compound & symmetry & case & method & remark & result \\
\hline
GaPt₄La₂Ge₃ & P4̄m2 & - & ML-r2SCAN & - & lowest plasma frequency 2.5 eV \\
Zr2BiTh2 & P4/mbm & - & ML-r2SCAN & - & reflectance (633 nm) 60 % \\
Rh₃TiZr₂Sr₃ & Amm2 & - & ML-r2SCAN & - & resistivity times mean free path 27 ×10⁻¹⁶ Ω m² \\
GaVO4 & Cmcm & - & ML-r2SCAN shifted to the HSE06 gap & - & birefringence at 589 nm 0.08 \\
K3Li2Ba3Sc4O2(BO3)6F & P-62c & - & ML-r2SCAN & - & r2SCAN gap without the coupling 4.3 eV \\
CdAg₂SiTe₂S₂ & C2 & - & ML-r2SCAN & - & elastic constant (C11) 68 GPa \\
ZrTa₂Ga₂BIr₆ & P2/m & - & ML-r2SCAN & - & sunlight absorbed by an opaque piece 46 % \\
Ta₃Sn₅La₂ & P4̄m2 & - & ML-r2SCAN & - & reflectance (650 nm) 51 % \\
PtSrGeO₆ & P1 & - & ML-HSE06 & - & predicted least direct gap 1.4 eV \\
Ba₂GeSb₄S₁₀ & P4₂/mbc & Nb dopant on a Ge site, at the chemical potential limit most favorable to the defect & ML-r2SCAN+rVV10 with HSE06 band edges & further charges may be stable & formation energy with Fermi level at valence band top (charge -1) 2.9 eV \\
C₆H₇ISe₄ & P1̄ & - & ML-r2SCAN+rVV10 shifted to the HSE06 gap & - & birefringence at long wavelengths 0.5 \\
Zr4C2Se & R-3m & - & ML-r2SCAN & - & colour CIELAB (L*) 69 \\
Zn₃MgS₄O₁₆ & Pnma & - & ML-GW (G0W0@r2SCAN) & - & predicted band gap with spin-orbit coupling 8.2 eV \\
Zn₂MgO₃ & Imm2 & Ni dopant on a Zn site, at the chemical potential limit most favorable to the defect & ML-r2SCAN with HSE06 band edges & further charges may be stable & formation energy with Fermi level at valence band top (charge +1) -0.7 eV \\
In₄Cr₂AsPS₁₂ & C2/c & - & ML-r2SCAN & - & universal anisotropy index 1.3 \\
Nb₄P₃N & P3̄1m & neutral N vacancy & ML-r2SCAN & - & change of the net moment by a vacancy 0.00 μB \\